Machine-learning estimates, not calculations

monoclinic hafnium oxide, Br–O defect pair (Br_O–O_i) by estimated hybrid DFT (HSE06) (remark: shallow levels aren't counted) => ε(+1/+3) − Ev 0.94 eV